Surrogate-model predictions

At the ML-estimated HSE06 level, the sulfur-copper pair (S_C–Cu_i) in carbon (Fd-3m) shows an E_bind for (S_C–Cu_i)^{3+} from S_C^{2+} + Cu_i^{+} (isolated defects minus complex) of -2.4 eV. According to estimated HSE06, Be on Ga's site next to F on As's site in CuAu-I ordered InGaAs2 (P-4m2) (an ordered alloy) has an E_bind for neutral defects (isolated defects minus complex) of 1.41 eV. According to ML-predicted HSE06, C on B's site next to Ca on B's site in h-BN (P63/mmc) has an E_bind for neutral defects (isolated defects minus complex) of 3.66 eV. At the surrogate HSE06 level, the chlorine-nitrogen pair (Cl_O–N_O) in cuprite (cuprous oxide) shows an E_bind for (Cl_O–N_O)^{0} from Cl_O^{+} + N_O^{-} (isolated defects minus complex) of 0.49 eV.